# Output of a DFT surrogate for real and hypothetical materials (not calculations)

[ML-r²SCAN] amorphous Si–B–Zr–O (14.8 at.% Si, 11.6 at.% B, 8.8 at.% Zr and 64.7 at.% O) (remark: a learned potential made the glass): static dielectric constant = 6.55
[ML-r²SCAN] amorphous SbSeS (atomic ratio Sb:Se:S = 34:21:45) (remark: a learned potential made the glass): static dielectric constant = 21.4
[ML-r²SCAN] amorphous Hf–Ba–O (30.1 at.% Hf, 4.9 at.% Ba and 65 at.% O) (remark: a learned potential made the glass): static dielectric constant = 17.6
[ML-r²SCAN] amorphous GeTeSe (atomic ratio Ge:Te:Se = 12:58:30) (remark: a learned potential made the glass): static dielectric constant = 22.7
[ML-r²SCAN] amorphous Ta97Ti3 oxide (remark: a learned potential made the glass): static dielectric constant = 19.6
[ML-r²SCAN] amorphous Si50B45Ba5 oxide (remark: a learned potential made the glass): static dielectric constant = 4.29
[ML-r²SCAN] amorphous Si–B–Mg–O (25.8 at.% Si, 7.1 at.% B, 2.5 at.% Mg and 64.7 at.% O) (remark: a learned potential made the glass): static dielectric constant = 4.03
[ML-r²SCAN] amorphous La–Si–Zr–O (26.8 at.% La, 7.9 at.% Si, 3 at.% Zr and 62.2 at.% O) (remark: a learned potential made the glass): static dielectric constant = 21.2